Estimates for ideal, clean interfaces

* film of monoclinic Ni3Sn4(001) on tetragonal TeO2(100): ML-r2SCAN+rVV10 (remark: this method failed a lab check: work of separation) ideal work of separation (W_sep) 0.59 J/m²
* I4/mmm Sr3Ti2O7(001) on P-4m2 AlInP2(100) [zincblende (110)]: ML-r2SCAN+rVV10 ideal work of separation (W_sep) 1.07 J/m²